Surrogate-model predictions for known or invented materials (not calculations)

With ML-r2SCAN, we obtain for LiNaGeF$_6$ in P1 a crystallographic density D$_x$ of 3.40 g/cm3.